Calculated results with some random noise added

Task: estimate the approximate HSE06 result for a nitrogen–tin defect pair (Nᵢ–Sn_Ga) in wurtzite gallium nitride (No. 186).
Answer: E(+/0) - E_VBM 1.7 eV